Machine-learning estimates, not calculations

Calculations on Co(i), q = +3 in InGaAs2 in P-4m2 (ordered zinc-blende) with ML-r2SCAN yield a kinetic barrier to long-range diffusion of 0.77 eV.

With estimated r2SCAN, we obtain for Ti_Zn bound to a nearest-neighbour Zn vacancy in the 0 charge state in ZnS in F-43m (zinc-blende) a migration barrier of 1.52 eV.

With surrogate r2SCAN, we obtain for the -4 state of substitutional Ba on the Al sublattice diffusing with a Al vacancy in AlAs in F-43m (zinc-blende) an energy barrier for diffusion (excluding formation) of 2.34 eV.

With ML-predicted r2SCAN, we obtain for the In_Hf–V_Hf complex in the -5 charge state in HfO2 (monoclinic) a long-range migration barrier of 2.31 eV.

With estimated r2SCAN, we obtain for Si-site Bi with an adjacent Si vacancy in CoSi2 in Fm-3m (fluorite-type) a diffusion barrier of 2.28 eV.

With ML-HSE06, we obtain for the +1 state of K(i) in bulk hexagonal BN a migration barrier of 0.31 eV.

Calculations on migration of interstitial Ti in Ge in Fd-3m (diamond-cubic, charge 0) with ML-estimated r2SCAN yield a rate-limiting migration barrier of 1.1 eV.

With estimated r2SCAN, we obtain for Br(i)(-1) in ZnTe in F-43m (zinc-blende) a hopping barrier for long-range diffusion of 1.09 eV.

Calculations on N interstitial with charge +3 in Al2O3 in C2/m (θ-phase) with ML-HSE06 yield a diffusion barrier of 1.36 eV.

Calculations on P(i) in the +5 charge state in SiC in F-43m (3C) with surrogate HSE06 yield a long-range migration barrier of 3.98 eV.

With surrogate HSE06, we obtain for migration of interstitial tungsten in ZrO2 in P21/c (monoclinic, charge +4) a migration barrier of 2.55 eV.

Calculations on Pt_int carrying total charge +2 in wurtzite BeO with ML-estimated HSE06 yield a migration energy of 1.43 eV.

With ML-estimated r2SCAN, we obtain for Pd_int, q = +3 in β-Ga2O3 a migration energy of 0.92 eV.

Calculations on Pt in interstitial configuration with charge +2 in AlN (wurtzite) with estimated HSE06 yield a migration enthalpy of 1.72 eV.

With surrogate HSE06, we obtain for Ti interstitial with charge +1 in InP in F-43m (zinc-blende) a hopping barrier for long-range diffusion of 1.36 eV.

Calculations on vacancy-mediated S_Te (V_Te partner) in charge state +2 in CdTe (zinc-blende) with ML-r2SCAN yield an energy barrier for diffusion (excluding formation) of 1.15 eV.

Calculations on mobile interstitial Ta in charge state 0 in GaSb in F-43m (zinc-blende) with ML-estimated r2SCAN yield a diffusion barrier of 1.37 eV.

Calculations on Mo atom at an interstitial site, q = +4 in fluorite CaF2 with ML-predicted r2SCAN yield a migration barrier of 2.49 eV.

With ML-predicted r2SCAN, we obtain for migration of interstitial Nb in SiGe in F-43m (ordered zinc-blende, charge +1) a kinetic barrier to long-range diffusion of 1.7 eV.

With estimated r2SCAN, we obtain for the +2 state of Nb_int in WSe2 (bulk 2H) a migration barrier of 1.57 eV.

With ML-estimated r2SCAN, we obtain for Ba interstitial with charge +2 in ZnO (wurtzite) a rate-limiting migration barrier of 0.73 eV.

Calculations on Sn atom at an interstitial site in the +2 charge state in In2O3 in Ia-3 (bixbyite) with surrogate r2SCAN yield a long-range migration barrier of 1.37 eV.

With ML-r2SCAN, we obtain for vacancy-mediated Na diffusion in MgO in Fm-3m (rock-salt, on Mg's site, paired with a vacancy of Mg, charge -3) a migration barrier of 2 eV.

Calculations on interstitial Ti with charge +4 in Si3N4 in P63/m (β-phase) with surrogate HSE06 yield an energy barrier for diffusion (excluding formation) of 0.53 eV.